Within ML-r2SCAN with HSE06's shift, amorphous Zr97C3 oxide (remark: a learned potential made the glass; this method failed a lab check) is found to have an estimated optical band gap (Tauc) of 4.99 eV.
a-Sn₀.₄₂Nb₀.₃₈Si₀.₂O₂.₁₉ was studied in ML-r2SCAN with HSE06's shift (remark: a learned potential made the glass; this method failed a lab check), where its estimated optical band gap (Tauc) equals 4.04 eV.
Within ML-r2SCAN with HSE06's shift, a-W₀.₁₂As₀.₃₆Te₀.₁Se₀.₄₂ (remark: a learned potential made the glass; this method failed a lab check) is found to have an estimated optical band gap (Tauc) of 1.28 eV.
amorphous zirconium yttrium barium oxynitride (Y/(Zr+Y+Ba) = 0.37, Ba/(Zr+Y+Ba) = 0.09, N/(N+O) = 0.25) was studied in ML-r2SCAN with HSE06's shift (remark: a learned potential made the glass; this method failed a lab check), where its estimated optical band gap (Tauc) equals 3.53 eV.
Within ML-r2SCAN with HSE06's shift, amorphous Na69Si18P13 oxide (remark: a learned potential made the glass; this method failed a lab check) is found to have an estimated optical band gap (Tauc) of 4.89 eV.
a-La₀.₅₆Zr₀.₂₁Ti₀.₁₄Hf₀.₀₉O₁.₇₂ was studied in ML-r2SCAN with HSE06's shift (remark: a learned potential made the glass; this method failed a lab check), where its estimated optical band gap (Tauc) equals 4.73 eV.
a-Mg₀.₄₂Zr₀.₂₈Al₀.₂₃Nb₀.₀₇O₁.₅ was studied in ML-r2SCAN with HSE06's shift (remark: a learned potential made the glass; this method failed a lab check), where its estimated optical band gap (Tauc) equals 4.85 eV.
a-Al₀.₄₅B₀.₂₅Si₀.₂₄Ca₀.₀₆O₁.₅₉ was studied in ML-r2SCAN with HSE06's shift (remark: a learned potential made the glass; this method failed a lab check), where its estimated optical band gap (Tauc) equals 6.61 eV.
Within ML-r2SCAN with HSE06's shift, amorphous Zn36Si55S9 (remark: a learned potential made the glass; this method failed a lab check) is found to have an estimated optical band gap (Tauc) of 1.40 eV.
amorphous Ni–As alloy (90 at.% Ni and 10 at.% As) was studied in ML-r2SCAN with HSE06's shift (remark: a learned potential made the glass; this method failed a lab check), where its estimated optical band gap (Tauc) equals 3.10 eV.
Within ML-r2SCAN with HSE06's shift, a-Hf₀.₆₄Nb₀.₂₅Zr₀.₁₁O₂.₁₂ (remark: a learned potential made the glass; this method failed a lab check) is found to have an estimated optical band gap (Tauc) of 4.38 eV.
a-Ta₀.₆₅Ge₀.₁₆Ba₀.₁₂Nb₀.₀₇O₂.₂₄ was studied in ML-r2SCAN with HSE06's shift (remark: a learned potential made the glass; this method failed a lab check), where its estimated optical band gap (Tauc) equals 4.67 eV.